Estimates for ideal, clean interfaces

TaSe3(001)/Cu2SiS3(010) interface | surrogate r2SCAN+rVV10 (remark: this method failed a lab check: work of separation) | work of interfacial separation: 0.5 J/m^2
CrO2(110)/CuSbS2(001) interface | surrogate r2SCAN+rVV10 (remark: this method failed a lab check: work of separation) | work of interfacial separation: 1 J/m^2